Estimates, from a fitted model

# ML-estimated atomic volume [Å³]; ML-estimated Debye temperature θ_D [kelvin]; ML-estimated formation enthalpy per atom [eV per atom]; ML-estimated total thermal conductivity [W/(m K)]
Tm3In13Rh4: 21.2 232 -0.54 25
Nd2S2Se5Zr2: 24.3 253 -1.90 1.0
MnH4Cl2O8: 11.74 280 -0.68 1.6
Mn2Ta2Se7 (space group Imma): 22.2 190 -0.85 1.9
Tm6CuH2W2O17: 11.53 382 -2.97 1.9
B3CoV3: 9.38 829 -0.71 30
VH2C6Cl3OF2: 15.13 212 -0.70 1.9
Dy4Ge2O7Se3: 15.69 335 -2.77 2.2